Estimates for ideal, clean interfaces

ML-estimated r2SCAN+rVV10 predicts that a γ-Ni (100)/orthorhombic FeP2 (101) junction (remark: this method failed a lab check: work of separation) has a work of interfacial separation of 3.98 J m⁻².

ML-estimated r2SCAN+rVV10 predicts that an orthorhombic V6Si5 (110)/monoclinic Pd5B2 (201) junction has a work of interfacial separation of 3.84 J m⁻².

ML-estimated r2SCAN+rVV10 gives a hexagonal MgB2 (10-11)/hexagonal Dy (0001) junction a work of interfacial separation of 2.82 J m⁻².

ML-estimated r2SCAN+rVV10 predicts that a full-Heusler Co2FeSi (110)/tetragonal CuGaSe2 (110) junction (remark: this method failed a lab check: work of separation) has a work of interfacial separation of 1.96 J m⁻².

ML-estimated r2SCAN+rVV10 gives a tetragonal NbRu (101)/hexagonal WC (11-20) junction a work of interfacial separation of 5.01 J m⁻².

ML-estimated r2SCAN+rVV10 gives a hexagonal Ta2AlC (0001)/cubic Nb3Sn (100) junction a work of interfacial separation of 4.55 J m⁻².

ML-estimated r2SCAN+rVV10 predicts that an orthorhombic VB (010)/body-centered cubic Na (111) junction has a work of interfacial separation of 1.1 J m⁻².

ML-estimated r2SCAN+rVV10 gives a 3C-Ag (110)/cubic LaPb3 (100) junction a work of interfacial separation of 1.59 J m⁻².

ML-estimated r2SCAN+rVV10 gives Cc Cu2SnS3(010) on R-3m SrCN2(01-12) a work of interfacial separation of 1.01 J m⁻².

ML-estimated r2SCAN+rVV10 gives Na(110) on Si-ended W5Si3(110) (W5Si3 structure) (remark: this method has passed no lab check, and failed one on pairs that react) a work of separation (WoS) of 1.29 J m⁻².

ML-estimated r2SCAN+rVV10 predicts that a cubic SnF3 (110)/chalcopyrite CuInTe2 (110) junction has a work of interfacial separation of 0.42 J m⁻².

ML-estimated r2SCAN+rVV10 predicts that a rutile-type CoF2 (100)/tetragonal MgF2 (100) junction has a work of interfacial separation of 1.72 J m⁻².